Estimated by a model fitted to DFT

{"compound": "Im-3m Mo(100) on Pm-3m Ca3BiN(100)", "method": "ML-predicted r2SCAN+rVV10", "remark": "this method failed a lab check: work of separation", "ideal work of separation (W_sep) [J m-2]": 1.69}